Properties predicted by machine learning for real and hypothetical materials

- (112̄0) F₃La surface (#167), from the bulk band edges: ML-hybrid DFT (HSE06) ionization potential 10.25 eV
- (110) AlNaPo₂ surface (#140), from the bulk band edges: ML-hybrid DFT (HSE06) ionization potential 3.99 eV
- (010) Bi₂Te₄ surface (#12), from the bulk band edges: ML-hybrid DFT (HSE06) ionization potential 5.03 eV
- (101̄1) InLiO₂ surface (#166), from the bulk band edges: ML-hybrid DFT (HSE06) ionization potential 6.98 eV
- (100) BaKNbS₄ surface (#62), from the bulk band edges: ML-hybrid DFT (HSE06) ionization potential 5.55 eV
- (001) F₇VZn surface (#74), from the bulk band edges: ML-hybrid DFT (HSE06) ionization potential 10.95 eV
- (130) CeCsS₅Sc surface (#63), from the bulk band edges: ML-r²SCAN+rVV10 ionization potential 4.95 eV
- (001) N₃Rb₃Tc surface (#14), from the bulk band edges: ML-hybrid DFT (HSE06) ionization potential 2.22 eV
- (0001) In₂MgSe₂Te₂ surface (#166), from the bulk band edges: ML-r²SCAN+rVV10 ionization potential 5.21 eV
- (011̄2) CuF₆Si surface (#148), from the bulk band edges: ML-hybrid DFT (HSE06) ionization potential 10.76 eV
- (010) CuGa₂RhS₅ surface (#8), from the bulk band edges: ML-r²SCAN+rVV10 ionization potential 5.31 eV
- WMo2O6 (P42/mnm), (110) surface, from the bulk band edges: ML-hybrid DFT (HSE06) ionization potential 6.14 eV
- (001) Ba₂InLaS₄ surface (#10), from the bulk band edges: ML-r²SCAN+rVV10 ionization potential 2.39 eV
- (010) GaHo₃S₆ surface (#36), from the bulk band edges: ML-hybrid DFT (HSE06) (remark: 4f levels left out) ionization potential 7.57 eV
- (331) Cu₃S₄V surface (#215), from the bulk band edges: ML-hybrid DFT (HSE06) ionization potential 5.31 eV
- (110) OPb surface (#64), from the bulk band edges: ML-hybrid DFT (HSE06) ionization potential 5.22 eV
- (101) BrO₂ScSr surface (#63), from the bulk band edges: ML-hybrid DFT (HSE06) ionization potential 6.34 eV
- (123̄0) AlCdS₇Sc₃ surface (#173), from the bulk band edges: ML-DFT (r2SCAN) ionization potential 6.27 eV
- (102̄) O₄RaTe surface (#14), from the bulk band edges: ML-hybrid DFT (HSE06) ionization potential 6.68 eV
- Fr2Te (Pnma), (210) surface, from the bulk band edges: ML-r²SCAN+rVV10 ionization potential 3.38 eV
- (001) Ba₂O₁₀W₃ surface (#12), from the bulk band edges: ML-r²SCAN+U ionization potential 4.60 eV
- (011) F surface (#58), from the bulk band edges: ML-hybrid DFT (HSE06) ionization potential 9.45 eV
- Bi4Ta2O11 (P-1), (1-11) surface, from the bulk band edges: ML-hybrid DFT (HSE06) ionization potential 6.78 eV
- Mg3Zn12Ga4Te17 (P-6c2), (11-22) surface, from the bulk band edges: ML-r²SCAN+rVV10 ionization potential 4.83 eV
- (310) O₁₄P₄SbSc surface (#33), from the bulk band edges: ML-DFT (r2SCAN) ionization potential 8.99 eV
- (110) Al₂MoO₆ surface (#136), from the bulk band edges: ML-DFT (r2SCAN) ionization potential 7.74 eV
- (101̄10) Sb₂SnTe₄ surface (#166), from the bulk band edges: ML-hybrid DFT (HSE06) ionization potential 4.46 eV
- (210) CoRhSb₂Ti₂ surface (#6), from the bulk band edges: ML-DFT (r2SCAN) ionization potential 4.51 eV
- (0001) AlMoO₆Sb surface (#163), from the bulk band edges: ML-hybrid DFT (HSE06) ionization potential 7.14 eV
- MgB12 (Fm-3m), (111) surface, from the bulk band edges: ML-hybrid DFT (HSE06) ionization potential 5.88 eV
- (101̄4) ordered CaSe₀.₈S₀.₂ surface (#160), from the bulk band edges: ML-DFT (r2SCAN) ionization potential 5.22 eV
- (001) Al₇As₆In₂P₃Sr₃ surface (#12), from the bulk band edges: ML-r²SCAN+rVV10 ionization potential 4.14 eV